Estimated by a model fitted to DFT

diamond cubic Si (Fd-3m), K_i–H_i complex | ML-hybrid DFT (HSE06) | association energy (neutral defects, energy released on pairing) 1.47 eV
monoclinic HfO2 (P21/c), interstitial Fe next to interstitial Mn | surrogate hybrid DFT (HSE06) | association energy ((Fe_i-Mn_i)^3- formed from Fe_i^2- + Mn_i^-, energy released on pairing) 0.34 eV
Ge-I, Te_Ge–Te_Ge complex | ML-estimated hybrid DFT (HSE06) | association energy (neutral defects, energy released on pairing) -0.13 eV
2H-WSe2 (P63/mmc), Cl_Se–Br_Se complex | ML-estimated hybrid DFT (HSE06) | association energy (Fermi energy at mid-gap, energy released on pairing) -0.23 eV
wurtzite GaN, Nb_Ga–Ca_Ga complex | surrogate hybrid DFT (HSE06) | association energy (Fermi energy at the conduction band edge, energy released on pairing) 0.22 eV
β-Si3N4, Li_i–H_i complex | surrogate hybrid DFT (HSE06) | association energy (neutral defects, energy released on pairing) 3.85 eV
quartz (SiO2) (P3221), P_Si–Li_Si complex | ML-predicted hybrid DFT (HSE06) | association energy ((Li_Si-P_Si)^2- formed from Li_Si^3- + P_Si^+, energy released on pairing) 3.32 eV
monoclinic ZrO2 (P21/c), Li on Zr's site next to Nb on Zr's site | surrogate hybrid DFT (HSE06) | association energy ((Li_Zr-Nb_Zr)^4- formed from Li_Zr^3- + Nb_Zr^-, energy released on pairing) -0.47 eV